| Crystal | Theory | Remark | Hole barrier from the first layer into the second [eV] |
|---|---|---|---|
| SiGe (Ge fraction 0.5)–Zn0.4375Mg0.5625S0.5625Te0.4375 heterointerface, (110) orientation, at the in-plane lattice constant of ZnS0.5Se0.5 | ML-HSE06+SOC | this method failed a lab check | 0.92 |
| InGaAs (In fraction 0.3125)–In0.0625Ga0.9375As0.75P0.25 heterointerface, (001) orientation, at the in-plane lattice constant of GaAs | ML-HSE06+SOC | this method failed a lab check | 0.21 |
| Hg0.3125Zn0.6875Se/In0.375Al0.375Ga0.25As on InP(001) | ML-HSE06+SOC | this method failed a lab check | -0.38 |
| AlP/Al0.8125Ga0.1875As on GaAs(001) | ML-HSE06+SOC | this method failed a lab check | -0.46 |
| InGaAs (In fraction 0.5)–InGaP (In fraction 0.875) heterointerface, (001) orientation, at the in-plane lattice constant of GaAs | ML-HSE06+SOC | this method failed a lab check | 0.51 |
| InGaAs (In fraction 0.8125)–AlAs heterointerface, (001) orientation, at the in-plane lattice constant of GaAs | ML-HSE06+SOC | this method failed a lab check | 0.84 |
| In0.4375Ga0.5625As0.5625P0.4375/GaAs0.6875P0.3125 on In0.5Al0.5P(001) | ML-HSE06+SOC | this method failed a lab check | -0.04 |
| AlGaSb (Al fraction 0.125)–InAlP (In fraction 0.9375) heterointerface, (001) orientation, at the in-plane lattice constant of In0.75Al0.25As | ML-HSE06+SOC | this method failed a lab check | 1.04 |
| InGaSb (In fraction 0.3125)–In0.5Al0.1875Ga0.3125P heterointerface, (001) orientation, at the in-plane lattice constant of In0.5Al0.5As | ML-HSE06+SOC | this method failed a lab check | 1.35 |
| Hg0.0625Zn0.9375Te/In0.5625Al0.4375As on CdTe(001) | ML-HSE06+SOC | this method failed a lab check | -0.05 |
| AlGaAs (Al fraction 0.4375)–GaAsP (P fraction 0.4375) heterointerface, (001) orientation, at the in-plane lattice constant of AlAs0.75P0.25 | ML-HSE06+SOC | this method failed a lab check | -0.07 |
| InGaAs (In fraction 0.5625)–Al0.9375Ga0.0625As0.75P0.25 heterointerface, (001) orientation, at the in-plane lattice constant of GaP0.3125Sb0.6875 | ML-HSE06+SOC | this method failed a lab check | 0.39 |
| HgCdSe (Hg fraction 0.4375)–InAsP (P fraction 0.3125) heterointerface, (001) orientation, at the in-plane lattice constant of InP | ML-HSE06+SOC | this method failed a lab check | -0.31 |
| InAs0.875Sb0.125/InP on In0.8125Al0.1875P(001) | ML-HSE06+SOC | this method failed a lab check | 0.82 |
| In0.5Ga0.5As/In0.125Al0.6875Ga0.1875As0.375P0.625 on InP(001) | ML-HSE06+SOC | this method failed a lab check | 0.37 |
| In0.1875Al0.8125As/Al0.5625Ga0.4375As on GaAs(001) | ML-HSE06+SOC | this method failed a lab check | -0.06 |
| InAlAs (In fraction 0.5625)–ZnCdSe (Zn fraction 0.4375) heterointerface, (001) orientation, at the in-plane lattice constant of GaSb | ML-HSE06+SOC | this method failed a lab check | 0.61 |
| GaAsSb (Sb fraction 0.3125)–In0.375Al0.5625Ga0.0625As heterointerface, (001) orientation, at the in-plane lattice constant of In0.9375Ga0.0625P | ML-HSE06+SOC | this method failed a lab check | 0.61 |
| In0.0625Al0.25Ga0.6875N/Mg0.125Cd0.0625Zn0.8125O on ZnO(10−10) | ML-HSE06+SOC | this method failed a lab check | -0.05 |
| InP/In0.75Al0.25P0.3125Sb0.6875 on GaSb(001) | ML-HSE06+SOC | this method failed a lab check | -0.65 |
| In0.9375Al0.0625As/Al0.9375Ga0.0625As0.0625Sb0.9375 on GaSb(001) | ML-HSE06+SOC | this method failed a lab check | -0.20 |
| Al0.3125Ga0.6875As0.5P0.5/ZnS0.4375Se0.5625 on In0.625Ga0.375P(001) | ML-HSE06+SOC | this method failed a lab check | 0.75 |
| Hg0.4375Cd0.5625S/In0.5625Al0.0625Ga0.375As0.5625P0.4375 on InP(001) | ML-HSE06+SOC | this method failed a lab check | -0.77 |
| AlAsSb (Sb fraction 0.6875)–In0.8125Ga0.1875As0.8125P0.1875 heterointerface, (001) orientation, at the in-plane lattice constant of GaSb | ML-HSE06+SOC | this method failed a lab check | 0.06 |